Learned estimates of DFT results for known or invented materials (not simulated directly)

Within ML-r2SCAN+U, SrMnV3O5 (P21) is found to have a bulk elastic modulus of 141 GPa.
Within ML-r2SCAN, rhombohedral Cs2Cu3PdF12 (R-3m) is found to have a conduction-band effective mass of 4.5 m_e.
cubic Li2PtAu (F-43m) was studied in ML-r2SCAN, where its room-temperature resistivity equals 7.0 micro-ohm cm.
quadruple perovskite NdCu3Fe4O12 was studied in ML-r2SCAN+U and HSE06, where its static dielectric constant κ equals 21.2.
Within ML-r2SCAN, K2(OH)F (P21/m) is found to have a static dielectric constant κ of 6.10.
Within ML-r2SCAN, a ZrN contact to ZnS(110) is found to have a γ_int of 0.98 J/m2.
Within ML-r2SCAN+U, tetragonal Li2ScMn4Te4O17 (I-42d) is found to have a bulk elastic modulus of 106 GPa.
Within ML-PBE0, orthorhombic PuCdO3 (Ibca) (remark: without LO-TO splitting) is found to have an ω_max(Γ) of 593 cm⁻¹.
Ru(0001)/SrVO3(110) (cubic perovskite type) was studied in ML-r2SCAN+rVV10 (remark: this method failed a lab check), where its interface separation energy equals 1.66 J/m2.
Within an ML model of the study of adsorption in HSE06 (starting from r2SCAN's structures), the (0001) surface of In31GaO48 (R3) is found to have a CO adsorption energy (HSE06) of -0.31 eV.
Br at the Se position in monoclinic Ag2Al2Se3S (C2) was studied in ML-HSE06 (remark: further charges may be stable), where its (−1/0) thermodynamic transition level above the valence band edge equals 2.48 eV.
Within ML-r2SCAN, largely disordered Re3Zr on top of amorphous SiO2 (remark: a learned potential made the glass; this method failed a lab check) is found to have an effective work function of the metal on the dielectric of 3.90 eV.